Surrogate-model predictions

- Ga2O3, +3 state of interstitial I atoms, β-phase: estimated r2SCAN hopping barrier for long-range diffusion 1.04 eV
- rock-salt TiC, As on Ti moving with a neighbouring V_Ti: surrogate r2SCAN migration barrier 4.91 eV
- SiC, vacancy-mediated S_C (V_C partner) [-2], 3C: surrogate r2SCAN diffusion barrier 4.19 eV
- zinc-blende ZnTe, interstitial Ru atom in the +2 charge state: ML-estimated r2SCAN rate-limiting migration barrier 1.01 eV
- α-quartz SiO2, Cr in interstitial configuration in the +1 charge state: ML-r2SCAN migration energy 0.35 eV
- TiO2 [I41/amd], migration of interstitial hydrogen, anatase, charge -1: ML-estimated HSE06 hopping barrier for long-range diffusion 0.8 eV
- bixbyite In2O3, +1 state of interstitial Pd atoms: ML-r2SCAN activation energy for migration 0.67 eV
- HfO2, interstitial Br atom in the +3 charge state, polar orthorhombic: ML-estimated r2SCAN migration enthalpy 1.67 eV
- ZrO2 [P21/c], Si migration by the interstitial mechanism, monoclinic, charge -2: ML-predicted r2SCAN migration enthalpy 1.96 eV
- zinc-blende GaP, diffusing Re interstitials carrying total charge +3: ML-estimated r2SCAN migration enthalpy 1.46 eV
- bulk 2H-MoS2, interstitial Ru atoms [0]: ML-predicted r2SCAN migration energy 1.31 eV
- BAs, -4 state of Cd_B bound to a nearest-neighbour B vacancy, zinc-blende: ML-estimated r2SCAN long-range migration barrier 3.86 eV
- Al2O3 [C2/m], Ag migration by the interstitial mechanism, θ-phase, charge 0: ML-r2SCAN migration barrier 0.19 eV
- WSe2 [P63/mmc], Sn migration by the interstitial mechanism, bulk 2H, charge 0: estimated HSE06 migration barrier 1.28 eV
- ZnS, interstitial Sr atom in charge state +2, zinc-blende: ML-predicted r2SCAN migration barrier 1.13 eV
- SnO, interstitially diffusing Ta with charge +5, tetragonal: surrogate r2SCAN migration barrier 1.36 eV